# ML estimates for real and hypothetical materials (not first-principles results)

[ML-DFT-r2SCAN] Zr7SiTe12 (space group R-3): unscreened plasma frequency = 1.8 eV
[ML-DFT-r2SCAN] Mg5Sc10Pt3Rh6 (space group P-42m): unscreened plasma frequency = 3.0 eV
[ML-DFT-r2SCAN] LuNiLa4 (space group Pbam): unscreened plasma frequency = 2.2 eV
[ML-DFT-r2SCAN] CrPtRhScZn (space group C2/c, no. 15): unscreened plasma frequency = 2.2 eV
[ML-DFT-r2SCAN] Al₂Au₃₃Ga₃La₅Pt₂₂ (space group P-1, no. 2): unscreened plasma frequency = 3.2 eV
[ML-DFT-r2SCAN] EuGe₂La (space group Cmcm, no. 63): unscreened plasma frequency = 1.9 eV
[ML-DFT-r2SCAN] B₂NNb₇S₇Ta (space group P2₁2₁2₁, no. 19): unscreened plasma frequency = 1.8 eV
[ML-DFT-r2SCAN] CrMo₆V₂ (space group P-3m1, no. 164): unscreened plasma frequency = 5.7 eV